| compound | symmetry | case | functional | result |
|---|---|---|---|---|
| NbFeB3(131) | Cmcm | - | ML-RPBE | ΔE_ads(OH) at the RPBE level -0.61 eV |
| VFeSi2(011) | Immm | - | an ML model of the study of adsorption in HSE06+D4 (starting from r2SCAN's structures) | adsorption energy of oxygen from HSE06 with the D4 dispersion correction -1.20 eV |
| TiMn2Si6 | P6222 | (0001) surface | ML-RPBE | adsorption energy of atomic nitrogen at the GGA-RPBE level -0.74 eV |
| Ti4Au4N3(0001) | P-6m2 | - | ML-RPBE | ΔE_ads(COOH) at the RPBE level 0.13 eV |
| Ag2CdSiTe3Se(512) | Cm | - | an ML model of the study of adsorption in HSE06+D4 (starting from r2SCAN+rVV10's structures) | adsorption energy of sulfur from HSE06 with the D4 dispersion correction -0.06 eV |
| MnCr7Fe24 | Amm2 | (100) surface | ML-DFT-r2SCAN | r2SCAN-calculated adsorption energy E_ads for H2O -0.72 eV |
| InAlO3(010) | Pna21 | - | an ML model of the study of adsorption in HSE06 (starting from r2SCAN's structures) | E_ads of OH (HSE06) 0.71 eV |
| LaPdP(10-10) | P63/mmc | - | an ML model of the study of adsorption in HSE06 (starting from r2SCAN's structures) | E_ads of COOH (HSE06) -1.60 eV |
| CuNi3 | Pm-3m | (111) surface | ML-RPBE | ΔE_ads(CO) at the RPBE level -1.52 eV |
| Pu3Fe9Ni | I4/mmm | (110) surface | ML-BEEF-vdW, on RPBE's structures | BEEF-vdW hydrogen adsorption energy E_ads -0.64 eV |
| Ag2HgSnTeS3 | Cm | (201) surface | an ML model of the study of adsorption in HSE06+D4 (starting from r2SCAN+rVV10's structures) | adsorption energy of sulfur from HSE06 with the D4 dispersion correction 0.44 eV |
| TaMo6Se8(100) | P1 | - | ML-RPBE | adsorption energy of atomic oxygen at the GGA-RPBE level -0.49 eV |
| TiPdSi(010) | Pnma | - | ML-DFT-r2SCAN | r2SCAN-calculated adsorption energy E_ads for OH -1.92 eV |
| Ba2Na4HfZn2O8(110) | P4mm | - | ML-DFT-r2SCAN | r2SCAN-calculated adsorption energy E_ads for COOH -1.07 eV |
| KB4N4(10-11) | P-6m2 | - | an ML model of the study of adsorption in HSE06+D4 (starting from r2SCAN's structures) | adsorption energy of oxygen from HSE06 with the D4 dispersion correction -0.57 eV |
| CaO(210) | Pm-3m | - | ML-DFT-r2SCAN | r²SCAN adsorption energy of O 1.48 eV |
| TiAl6As6(0001) | P6/mmm | - | ML-DFT-r2SCAN | r2SCAN-calculated adsorption energy E_ads for HCOO -2.71 eV |
| Mg2MoIr5B2(100) | P4/mbm | - | ML-RPBE | adsorption energy of atomic hydrogen at the GGA-RPBE level -0.82 eV |
| Sc4CoNi2Zn(0001) | R-3m | - | ML-RPBE | adsorption energy of atomic hydrogen at the GGA-RPBE level -0.64 eV |
| K2FePuO6(20-1) | Cc | - | an ML model of the study of adsorption in HSE06 (starting from r2SCAN's structures) | HSE06 ΔE_ads(N) 2.52 eV |
| SrSc5Zn2NiPt5(001) | P1 | - | ML-DFT-r2SCAN | r²SCAN adsorption energy of O -1.54 eV |
| HfZr3AlN3(100) | Pm-3m | - | ML-RPBE | ΔE_ads(OH) at the RPBE level -1.54 eV |
| Mo3Pd(100) | Pm-3n | - | an ML model of the study of adsorption in HSE06+D4 (starting from r2SCAN's structures) | adsorption energy of hydrogen from HSE06 with the D4 dispersion correction -1.01 eV |
| SrMn3S4(10-10) | P3121 | - | an ML model of the study of adsorption in HSE06+D4 (starting from r2SCAN+rVV10's structures) | adsorption energy of oxygen from HSE06 with the D4 dispersion correction 0.67 eV |